Values estimated by a neural network for real and hypothetical materials.

Compound  Functional  Remark  Work of separation [J/m²]
HfTe3 in bilayer form  ML-r2SCAN+rVV10  this method failed a lab check  0.381
TaOsTe4 in bilayer form  ML-r2SCAN+rVV10  this method failed a lab check  0.364
CuN2S2O6F6 in bilayer form  ML-r2SCAN+rVV10  this method failed a lab check  0.172
CuGa3SeH4F in bilayer form  ML-r2SCAN+rVV10  this method failed a lab check  0.267
GeBi2Te4 in bilayer form  ML-r2SCAN+rVV10  this method failed a lab check  0.314
bilayer SiAsSe  ML-r2SCAN+rVV10  this method failed a lab check  0.262
bilayer CaI2(H2O)2  ML-r2SCAN+rVV10  this method failed a lab check  0.326
NbOF3 in bilayer form  ML-r2SCAN+rVV10  this method failed a lab check  0.341
bilayer Ta2PdTe6  ML-r2SCAN+rVV10  this method failed a lab check  0.352
Ca2N in bilayer form  ML-r2SCAN+rVV10  this method failed a lab check  0.504
bilayer CdAl2Se4 (group 160)  ML-r2SCAN+rVV10  this method failed a lab check  0.257
bilayer TaNiS5  ML-r2SCAN+rVV10  this method failed a lab check  0.332